Note: every value here is a machine-learned estimate of the named method's result; none was calculated or measured. Some random noise has been added.

With the surrogate r2SCAN+rVV10 functional, the relaxed work of separation (cost per unit area of detaching the film, with the impurity on the more favourable face) for the Ag(111)/MoB(112) (α-MoB structure) stack with Al at a coverage of 0.88 ML between the layers (remark: this method has passed no lab check, and failed one on pairs that react) works out to about 2.7 J/m2.
With the surrogate r2SCAN functional, the relaxed separation work for Zr(0001) bonded to AlF3(11-20) (rhombohedral trifluoride structure) with Mn at a dose of 5.8e14 cm^-2 in between (remark: not checked against measurements) works out to 0.8 J/m².
We report the surrogate r2SCAN relaxed work of separation (impurity left on the energetically preferred surface) for Pd(111) bonded to wurtzite-type ZnO(10-10) with a sheet density of 7.0e14 F atoms per cm² in between (remark: not checked against measurements) as 0.9 J/m2.
Applied to the Tl(0001)/lithium niobate-type LiTaO3(10-10) interface with F at a coverage of 1.56 ML (remark: not checked against measurements), surrogate r2SCAN gives the work of separation as 0.59 J/m2.
Here the relaxed work of adhesion for the Rh(001)/O-ended delafossite-type PdCoO2(0001) boundary decorated with Zr at a coverage of 1/3 ML (remark: not checked against measurements) is given by surrogate r2SCAN as 3.8 J/m2.
For the work of separation (relaxed separated slabs minus the joined interface, per unit area, with the impurity on its preferred side) of Cu(111) bonded to zircon-type HfSiO4(101) with 1/2 ML of F in between (remark: this method failed a lab check: a work of adhesion's change between two substrates), surrogate r2SCAN+rVV10 yields 1.1 J/m2.
Here the interfacial work of separation for TiN(001) on rutile-type OsO2(110) with 5.0 N atoms per square nanometre trapped beneath the film (remark: not checked against measurements) is given by surrogate r2SCAN as 1.54 J/m2.
With exchange and correlation described by surrogate r2SCAN, the work of separation (relaxed separated slabs minus the joined interface, per unit area, with the impurity on its preferred side) for the Fe(110)/monoclinic tungsten trioxide-type WO3(001) boundary decorated with B at a coverage of 0.56 ML (remark: not checked against measurements) is 1.05 J/m2.
The surrogate r2SCAN functional places the separation energy per unit area (after relaxation, impurity kept on the side that minimizes the energy) for TiO2(100) (rutile structure) covered first with 0.10 ML of F and then with TiN(001) (remark: not checked against measurements) at 0.9 J/m2.
